A fitted model's guesses for real and hypothetical materials (not calculations).

compound; space group; system; functional; surface energy γ [J/m^2]
TaVMoO6; P-31c; (10-10) surface; ML-DFT (r2SCAN); 1.36
Ga₈Cr₁₀K₂N₂In(112̄) slab; No. 15; -; ML-r2SCAN+rVV10; 1.06